Q: What does ML-r2SCAN+rVV10 give for the strontium stannate (001)/t-ZrO2 (001) interface, fit 3?
A: The interface dipole potential is -1.1 eV.

Q: What does ML-r2SCAN+rVV10 give for the hafnium carbide (100)/rhombohedral molybdenum disulfide (0001) interface?
A: The interface dipole potential is -0.4 eV.

Task: estimate the ML-r2SCAN+rVV10 result for P-6m2 TaN(10-10) on F-43m BP(110), fit 2.
Answer: interface dipole potential 0.4 eV

Task: estimate the ML-r2SCAN+rVV10 result for the dysprosium dihydride (111)/lead metaantimonate (11-20) interface.
Answer: interface dipole potential -1.7 eV

Task: estimate the ML-r2SCAN+rVV10 result for the scandium dodecaboride (100)/indium phosphide (110) interface.
Answer: interface dipole potential 0.4 eV

Q: What does ML-r2SCAN+rVV10 give for F-43m BeS(110) on P63/mmc K3P(10-10)?
A: The interface dipole potential is 1.3 eV.

Task: estimate the ML-r2SCAN+rVV10 result for Fm-3m NaCl(100) on R-3 SrSiO3(10-14).
Answer: interface dipole potential -0.4 eV

Q: What does ML-r2SCAN+rVV10 give for the gold (111)/zinc fluoride (110) interface?
A: The interface dipole potential is -0.5 eV.